# A fitted model's guesses for materials that may not exist (not simulated directly)

At the ML-HSE06 level, rhombohedral Li7InAl8O16 [R-3m, #166] shows an estimated bandgap energy of 3.51 eV.

At the ML model of a dielectric-dependent hybrid with spin–orbit coupling level, a BaSnO3/NaSbO3 heterostructure, pseudomorphic on La0.5Bi0.5AlO3(001) (remark: this method failed a lab check) shows a hole barrier from BaSnO3 into NaSbO3 of 0.48 eV.

According to ML-r²SCAN, tetragonal ScIr2PdB [P4/mmm, #123] has a ΔEf of -0.70 eV per atom.

According to ML-r²SCAN, monoclinic Hf3Al3B2C3 [P2, #3] has a resistivity ρ at 300 K of 20.1 μΩ-cm.

At the ML-HSE06 level, S on Ga's site in Ga2GeS [I-42d] (remark: further charges may be stable) shows a charge-state transition level (1-/0) referenced to the VBM of 0.52 eV.

According to ML-PBEsol, a neutral In-site vacancy (V_In) in orthorhombic Hf3Pd3In2Sb [Imm2, #44] (indium-rich environment) has an E_f of 2.96 eV.

According to ML-r2SCAN+rVV10, the (221) surface plane of cubic Ti3Ga [Pm-3n, #223] has a surface energy of 2.30 J/m².

According to ML-r2SCAN+rVV10, triclinic KRbSb2P2S9 [P1, #1] has a B0 of 17.7 GPa.

At the ML-r2SCAN+rVV10 level, Pmc21 AlGaN2(110) [wurtzite (10-10)] on P-421m AgYTe2(101) (remark: this method failed a lab check) shows a W_sep of 1.05 J/m².

At the ML-r²SCAN level, the (112) surface plane of tetragonal CeCuGa3 [I4mm, #107] shows a r2SCAN Ead(NH3) of -0.93 eV.

According to ML-r2SCAN with hybrid band edges, a-P0.6Si0.4O1.9 on top of 4H-SiC (remark: a learned potential made the glass; this method failed a lab check) has an electron tunneling barrier of 4.34 eV.

At the ML-r2SCAN+rVV10 with HSE06 band edges level, Ag(001) on Li3PO4(010) (lithiophosphate type) shows a barrier height ΦBn of 4.30 eV.